ML estimates for real and hypothetical materials (not simulated directly)

[ML-r²SCAN+rVV10] single-layer SnS2 in contact with VTe2: ideal work of separation (unrelaxed) = 0.26 J m⁻²
[ML-r²SCAN+rVV10] single-layer Bi2Te3 in contact with Y(10-10): ideal work of separation (unrelaxed) = 4.31 J m⁻²
[ML-r²SCAN+rVV10] single-layer SnO in contact with Sb(0001): ideal work of separation (unrelaxed) = 0.24 J m⁻²
[ML-r²SCAN+rVV10] single-layer BiOI in contact with Au(111): ideal work of separation (unrelaxed) = 0.43 J m⁻²
[ML-r²SCAN+rVV10] single-layer HfSe2 in contact with Pd(111): ideal work of separation (unrelaxed) = 1.23 J m⁻²
[ML-r²SCAN+rVV10] single-layer PtSe2 in contact with Ru(11-20): ideal work of separation (unrelaxed) = 3.88 J m⁻²
[ML-r²SCAN+rVV10] monolayer GeS on Pd(110): ideal work of separation (unrelaxed) = 3.46 J m⁻²
[ML-r²SCAN+rVV10] single-layer SnSe in contact with Re(0001): ideal work of separation (unrelaxed) = 2.65 J m⁻²